Ba5Si4Bi6Se14S8, ML-estimated band gap: 1.77 eV (RT)